# Output of a DFT surrogate

Calculations on trigonal Tl2O2CN2 in P-3m1 (T/K = 300) with ML-DFT-r2SCAN yield a phonon thermal conductivity of 1.09 W m-1 K-1.

With ML-DFT-r2SCAN, we obtain for tetragonal MgGa2BaO5 in P4/mbm (T/K = 300) a phonon thermal conductivity of 3.6 W m-1 K-1.

With ML-r²SCAN+U, we obtain for orthorhombic CoTl2O3 in Cmce (T/K = 300) a phonon thermal conductivity of 0.99 W m-1 K-1.

With ML-DFT-r2SCAN, we obtain for monoclinic AlSr2AsO6 in C2/c (T/K = 300) a phonon thermal conductivity of 5.4 W m-1 K-1.

With ML-DFT-r2SCAN, we obtain for MgScInS4 in Imma (at 300 K) a phonon thermal conductivity of 8.3 W m-1 K-1.

Calculations on SrHgBr4 in Pban (at 300 K) with ML-r²SCAN+rVV10 yield a phonon thermal conductivity of 0.42 W m-1 K-1.

With ML-r²SCAN+U, we obtain for Cs4Mn3F10 in Cmce (at 300 K) a phonon thermal conductivity of 0.89 W m-1 K-1.

Calculations on orthorhombic DyBO2Te in Cmc2_1 (T/K = 300) with ML-DFT-r2SCAN yield a phonon thermal conductivity of 4.3 W m-1 K-1.